Machine-learning estimates, not calculations

tetragonal In(110)/tetragonal AgTaF$_6$(001) junction
functional: ML-r2SCAN+rVV10
remark: this method failed a lab check: work of separation
work of separation: 0.7 J/m²

Pm-3m Pd3Sn(111) on P6/mmm NbAu2(10-10)
functional: ML-r2SCAN+rVV10
work of separation: 4.1 J/m²

cubic Nb(110)/hexagonal LaGa$_2$(0001) junction
functional: ML-r2SCAN+rVV10
work of separation: 3.4 J/m²

F-43m YNiSb(100) on P4/nmm PbClF(001)
functional: ML-r2SCAN+rVV10
work of separation: 0.7 J/m²

Fd-3m LaPt2(111) on Pm-3m TbZn(111)
functional: ML-r2SCAN+rVV10
work of separation: 3.1 J/m²

P63/mmc Pt2B(10-10) on Immm Li2PdO2(011)
functional: ML-r2SCAN+rVV10
remark: this method failed a lab check: work of separation
work of separation: 1 J/m²

cubic Mg$_3$NF$_3$(100)/rhombohedral KDyS$_2$(10-14) junction
functional: ML-r2SCAN+rVV10
work of separation: 1.1 J/m²

cubic Au(100)/trigonal La$_2$O$_2$Se(01-11) junction
functional: ML-r2SCAN+rVV10
remark: this method failed a lab check: work of separation
work of separation: 0.9 J/m²

N-terminated Ti$_3$AlN(001) covered by CuAu(101)
functional: ML-r2SCAN+rVV10
remark: this method has passed no lab check, and failed one on pairs that react
work of separation: 2.5 J/m²

I4/m Hf5Te4(110) on Pm-3m ZrRh3(100)
functional: ML-r2SCAN+rVV10
work of separation: 2.7 J/m²

tetragonal NbIr(100)/cubic BaSe(100) junction
functional: ML-r2SCAN+rVV10
remark: this method failed a lab check: work of separation
work of separation: 1.5 J/m²

cubic Ni(111)/tetragonal InGaAs$_2$(100) [zincblende (110)] junction
functional: ML-r2SCAN+rVV10
remark: this method failed a lab check: work of separation
work of separation: 2.2 J/m²